ML estimates for materials that may not exist (not simulated directly):

[ML-DFT-r2SCAN] Ta4PdIr (I422): shear modulus = 77 GPa
[ML-DFT-r2SCAN] HoMgAl2GaCu5 (P4/mmm) (remark: 4f levels left out): predicted band gap = 0.00 eV
[ML-DFT-r2SCAN] Ca2CuZn2AsP2 (P63mc): predicted band gap = 0.50 eV
[ML-r²SCAN+rVV10] C₇H₇Cl₂NiNO (P1̄, triclinic): hole mass = 8.9 m_e
[ML-DFT-r2SCAN] V₂Mn₃Ru₃ (R3m, rhombohedral): predicted band gap = 0.00 eV
[ML-r²SCAN+U and HSE06] Cs₄CaNi₃F₁₂ (R3̄m, rhombohedral): electronic permittivity = 2.34
[ML-RPBE] Ti₂GaS (0001) (P6₃/mmc, hexagonal): adsorption energy of CH3 by RPBE = -0.21 eV
[ML-DFT-r2SCAN] AlCo₂Ge₄ (P2/m, monoclinic): plasma frequency = 3.77 eV
[ML-r²SCAN with HSE06 band edges] AuCu contact to diamond (001) (remark: this method failed a lab check): electron barrier = 4.42 eV
[ML-HSE06+SOC] GaAs0.1875Sb0.8125/In0.25Al0.25Ga0.5As0.4375Sb0.5625 on InP(001) (remark: this method failed a lab check): electron barrier from the first layer into the second = -0.04 eV
[ML-DFT-HSE06] Ce₃Cr₂P₃S₁₂ (P2₁/c, monoclinic): predicted band gap = 2.50 eV
[ML-DFT-r2SCAN] Sc₆AsP₅ (C2/m, monoclinic): formation energy = -1.68 eV per atom